Machine-learning estimates, not calculations

{"compound": "4H-SiC", "system": "complex of K in place of one Si atom and substitutional P on the Si sublattice", "method": "ML-predicted HSE06", "remark": "shallow levels aren't counted", "location of ε(+2/+1) above the valence band edge [eV]": 0.31}
{"compound": "α-Al2O3", "system": "Be at a site normally held by Al and Li at a site normally held by Al on neighbouring sites", "method": "surrogate HSE06", "remark": "shallow levels aren't counted", "-2/-3 thermodynamic level (from VBM) [eV]": 2.56}
{"compound": "monoclinic HfO2", "system": "complex of a Nb_Hf substitution and interstitial F", "method": "surrogate HSE06", "remark": "shallow levels aren't counted", "thermodynamic charge transition level (0/-1) from the valence band [eV]": 3.97}
{"compound": "h-BN", "system": "nearest-neighbour pair of S occupying one N site and a single Mo atom replacing B", "method": "estimated HSE06", "remark": "shallow levels aren't counted", "transition level above valence band (+3/+2) [eV]": 0.5}
{"compound": "alpha-quartz SiO2", "system": "complex of Be substituting for Si and K at an interstitial site at nearest-neighbour separation", "method": "ML-estimated HSE06", "remark": "shallow levels aren't counted", "+1/0 ionization level above the VBM [eV]": 1.33}
{"compound": "monoclinic ZrO2", "space_group": "P21/c", "system": "one B atom in place of a host Zr atom immediately neighbouring the Zr monovacancy", "method": "ML-HSE06", "remark": "shallow levels aren't counted", "transition level above valence band (-1/-3) [eV]": 2.02}